Within ML-r²SCAN, a dilute Ta dopant in aluminum (P63/mmc) is found to have a heat of solution from its element of -0.54 eV.